yttrium borate (YBO3) (space group P63mc), Mg on the Y site (MgY) by ML-DD-RSH-CAM (remark: further charges may be stable) → (−/0) thermodynamic transition level above the valence band edge 2.29 eV
CuMgV2O6 (space group P21), (102) face by ML-r2SCAN+U+rVV10 → surface energy σ 1.03 J m⁻²
ZnPd3O6 (space group Cmmm), (111) face, from the bulk band edges by ML-r²SCAN → E_vac − E_VBM 6.01 eV
C4H5CdN2O4P (space group P21/c) by ML-HSE → predicted energy band gap 4.81 eV